# Predictions of a model fitted to DFT for known or invented materials (not simulated directly)

1. Ag2ZnSe2 in P3m1: ML-G0W0 with spin-orbit coupling estimated band gap E_g 0.7 eV
2. (100) ZrRhPdZn surface in F-43m: ML-r²SCAN specific surface energy 1.9 J/m^2
3. amorphous Ge15Si12Se57S16: an ML model of a learned potential density (d) 3.2 g/cm3
4. In0.75Al0.25As0.3125P0.125Sb0.5625–Hg0.3125Mg0.6875Se0.25Te0.75 heterointerface, strained to MgTe (001): ML-HSE06 with spin–orbit coupling (remark: this method failed a lab check) conduction band offset of the second layer with respect to the first layer 0.4 eV
5. Ca4Mn6Ga2Fe3Pt12 in P-4m2: ML-r²SCAN estimated band gap E_g 0.0 eV
6. (11-23) ScNi3Ge2 surface in P6/mmm: ML-r²SCAN specific surface energy 1.5 J/m^2
7. a-HfO2–largely disordered AgPb interface: ML-r²SCAN (remark: a learned potential made the glass; this method failed a lab check) Φ_m,eff 4.1 eV
8. LaPd5 on top of 3C-SiC(001): ML-r²SCAN interfacial energy 0.6 J/m^2
9. LaRu in P4/mmm: ML-HSE estimated band gap E_g 0.0 eV
10. YBiCr2O6 in R3, (21-31) surface, from the bulk band edges: ML-HSE valence band maximum below the vacuum level 5.9 eV
11. hexagonal Si3N4(10-10)/rhombohedral CuRhO2(10-14) interface: ML-r²SCAN+rVV10 with HSE06 band edges valence band offset of the film with respect to the substrate -0.5 eV
12. a-Al2O3–SnNi interface: ML-r²SCAN (remark: a learned potential made the glass; this method failed a lab check) Φ_m,eff 4.4 eV
13. V9Ga4Fe9Au2 in F-43m: ML-r²SCAN bulk elastic modulus 130 GPa
14. In(001)/PbI2 monolayer: ML-r²SCAN+rVV10 work of adhesion W_adh for rigid separation 0.2 J/m^2
15. U2InGaPd in P-31m: ML-r²SCAN enthalpy of formation -0.4 eV per atom
16. RaHfF6 in Fm-3m: ML-r²SCAN electron band mass 0.6 m_0
17. FeB4 on top of InAs(001): ML-r²SCAN interfacial energy 1.9 J/m^2
18. Li4SrP2 in R-3m: ML-r²SCAN high-frequency dielectric constant ε_∞ (r2SCAN) 6.6
19. CsHf2Br9 in P2/c: ML-HSE estimated band gap E_g 4.2 eV
20. LaRhSn in Pnma: ML-r²SCAN Drude plasma energy ħΩ_p 2.7 eV
21. orthorhombic SrCO3(100)/mullite-type Bi2Al4O9(010) interface: ML-r²SCAN+rVV10 with HSE06 band edges valence band offset of the film with respect to the substrate -0.4 eV
22. melt-quenched amorphous Hf14.9Ta9.6La8.6O66.8: ML-r²SCAN with HSE06's shift (remark: a learned potential made the glass; this method failed a lab check) estimated Tauc gap energy E_T 5.1 eV
23. a-La0.6Zr0.4O1.24N0.31 on top of Ga2AsP: ML-r²SCAN with hybrid band edges (remark: a learned potential made the glass; this method failed a lab check) electron injection barrier 1.1 eV
24. Rb2BeZnH6 in P2_1: ML-r²SCAN high-frequency dielectric constant ε_∞ (r2SCAN) 2.8